Estimates, from a fitted model

ML-estimated Debye temperature [K]
TmLi4B4 = 540
MnCo2Os3 = 420
Ir0.29Sb0.29Rh0.36Se2 = 270
Bi1.6Pb0.4Co = 170
LiCu3Ru4O12 = 520
BaCo2 = 170
Ga0.27As2Os0.73 = 370
Mo5P1.98B1.02 = 500
TaCdSe2 = 180
HoRu2SiB = 360
YGeSb2 = 260
Ga2V3C = 470
Nd0.8Ho0.2 = 160
CeWSi4 = 390
Hf(SO2)2 = 280
Bi0.9Zn0.1 = 100
Cr0.85Mo0.15 = 570
Ho2S3Si4 = 390
La(AlC)2 (Cmme, orthorhombic) = 590
La0.98Sm0.02Cu0.4Te2 = 210
MnH6SN10 = 330
TaCoTe5 = 180
KMn2Br7 = 130
PrPdSe = 220